{"formula": "CdCo₁₅Sr₈Sb₁₆", "sg": "Cm", "xc": "ML-r2SCAN+rVV10", "shear modulus G [GPa]": 36.6}
{"formula": "GdSr₂O₄", "sg": "Pbam", "case": "neutral oxygen vacancy, O-rich", "xc": "ML-r²SCAN", "formation enthalpy [eV]": 0.68}